Pnma Cr3C2(001) on Cmc21 Bi2GeO5(110) by ML-r²SCAN+rVV10 with HSE06 band edges (remark: this method failed a lab check) → electron injection barrier 0.48 eV
rhombohedral InSe (0001) covered by YH₂ (111) by ML-r²SCAN+rVV10 with HSE06 band edges (remark: this method failed a lab check) → electron injection barrier 0.14 eV
KYS₂ (101̄4) covered by Ir (110) by ML-r²SCAN+rVV10 with HSE06 band edges (remark: this method failed a lab check) → electron injection barrier 1.03 eV
NaNO₃ (101̄4) covered by LiPd (101̄1) by ML-r²SCAN+rVV10 with HSE06 band edges (remark: this method failed a lab check) → electron injection barrier 0.67 eV
GdInO₃ (101̄0) covered by YGe₃ (010) by ML-r²SCAN+rVV10 with HSE06 band edges (remark: this method failed a lab check; 4f levels left out) → electron injection barrier 0.05 eV
triclinic HfZrO₄ (001) [baddeleyite (001)] covered by Cu₃Sn (100) by ML-r²SCAN+rVV10 with HSE06 band edges (remark: this method failed a lab check) → electron injection barrier 1.53 eV
SrMg₂Bi₂ (101̄1) covered by Ag (111) by ML-r²SCAN+rVV10 with HSE06 band edges (remark: this method failed a lab check) → electron injection barrier 0.50 eV
Pmmn Cu3Sn(100) on P63mc AlN(10-10) by ML-r²SCAN+rVV10 with HSE06 band edges (remark: this method failed a lab check) → electron injection barrier 2.98 eV